Surrogate-model predictions

[ML-predicted r2SCAN+rVV10] Ni(111) on CaMoO4(112) (scheelite structure) (remark: this method failed a lab check: a work of adhesion's change between two substrates): reversible work per unit area to separate the interface into two free surfaces = 0.99 J m⁻²